| compound | theory | remark | electron barrier [eV] |
|---|---|---|---|
| ScCu2Ga on Si(110), with segregated Ba | ML-r2SCAN with HSE06 band edges | this method failed a lab check | 0.4 |